This document contains no calculations or measurements, only machine-learned estimates of what each named method would give. Some random noise has been added.

In this work, the dopant segregation energy (positive if the dopant prefers the semiconductor interior to every interface site) for an interstitial Ti atom located at the Si(110)/HfOs boundary (remark: an idealized interface) at the surrogate r²SCAN level is about -1.86 eV.
The surrogate r²SCAN data give the dopant segregation energy for the H interstitial at an interface site in the PtIn2/Si(111) stack (remark: an idealized interface) as -1.0 eV.
As for the Ag_i–P_Sn pair in α-SnO (P4/nmm), the binding energy (> 0 is attractive) for neutral pair from neutral constituents with surrogate HSE06 comes out at about 1.2 eV.
Q: What is the surrogate r²SCAN interfacial segregation energy for the Pt_i defect at an interface site in the LaSi2/SiGe(110) stack (remark: an idealized interface)? A: -3.3 eV.
Going by surrogate r²SCAN, the interfacial work of separation (both surfaces relaxed, impurity retained by the one that binds it more strongly) for SiO2(101) (α-cristobalite structure) coated with Pt(001), with Mn at 1/3 monolayer coverage at the boundary (remark: not checked against measurements) should be 0.4 J/m².
Note on the complex formed when the Al interstitial joins a vacancy decorated with four As on adjacent substitutional sites in Ge: neutral-interstitial binding energy with surrogate HSE06 is 3.7 eV.
If surrogate r²SCAN is used for the Au(111)-on-SiC(110) (zinc blende structure) interface carrying H at 0.85 monolayer coverage (remark: not checked against measurements), the resulting relaxed separation work is about 0.03 J/m².
